compound; symmetry; case; functional; remark; E_vac − E_VBM [eV]
orthorhombic CuLaSrTe3(0 1 1) surface; Cmcm; from the bulk band edges; ML-r2SCAN+rVV10; -; 5.38
Ba2SeF2; I4/mmm; (103) surface, from the bulk band edges; ML-HSE06; -; 4.34
cubic Cu3HgO4(1 1 0) surface; Pm-3n; from the bulk band edges; ML-HSE06; -; 6.37
monoclinic ScSb5O14(1 0 1) surface; P21; from the bulk band edges; ML-r²SCAN; -; 7.98
monoclinic C4H3KCl2O4(1 1 0) surface; C2/c; from the bulk band edges; ML-HSE06; -; 6.94
HfSr2O6; C2/m; (001) surface, from the bulk band edges; ML-r2SCAN+U; -; 5.10
MgF2; Fm-3m; (111) surface, from the bulk band edges; ML-HSE06; -; 10.58
rhombohedral SmKS2(10-14) surface; R-3m; from the bulk band edges; ML-HSE06; 4f levels left out; 5.46
hexagonal Pr22Se21N8(21-30) surface; P63mc; from the bulk band edges; ML-HSE06; 4f levels left out; 5.17
monoclinic gold(III) phosphate (AuPO4); C2/c; (2 0 1)-oriented surface, from the bulk band edges; ML-HSE06; -; 8.96
monoclinic AlGa2MnS6(1 0 0) surface; C2/c; from the bulk band edges; ML-HSE06; -; 6.85
orthorhombic IrPtBr7(2 1 0) surface; Pnma; from the bulk band edges; ML-r2SCAN+rVV10; -; 6.55
Na4LiNd3PdF17; Imm2; (110) surface, from the bulk band edges; ML-HSE06; 4f levels left out; 7.92
tetragonal BiZnSe2F(1 0 1) surface; P4/nmm; from the bulk band edges; ML-r2SCAN+rVV10; -; 5.62
Ba3GeP3; P21/c; (001) surface, from the bulk band edges; ML-HSE06; -; 2.78
Cs2Ni3MoS8; Ibam; (101) surface, from the bulk band edges; ML-r²SCAN; -; 4.46
tetragonal rubidium tetrabromopalladate(II) (Rb2PdBr4); P4/mmm; (1 0 1)-oriented surface, from the bulk band edges; ML-r2SCAN+rVV10; -; 5.90
rhombohedral yttrium sesquisulfide (Y2S3); R-3; (0001)-oriented surface, from the bulk band edges; ML-HSE06; -; 5.65
Al2SbAs; I-42d; (001) surface, from the bulk band edges; ML-HSE06; -; 5.67
margarosanite (PbCa2Si3O9); -; (1 0 0)-oriented surface, from the bulk band edges; ML-r²SCAN; -; 6.55
monoclinic TaHgAgO4(1 0 -1) surface; C2; from the bulk band edges; ML-r²SCAN; -; 6.24
tetragonal Fe2VNaF8(1 1 0) surface; P42nm; from the bulk band edges; ML-r2SCAN+U; -; 5.32
monoclinic ZrLi2Sn2S4(2 0 -1) surface; C2/m; from the bulk band edges; ML-HSE06; -; 4.42
Sr3Fe2O5; Immm; (101) surface, from the bulk band edges; ML-HSE06; -; 3.54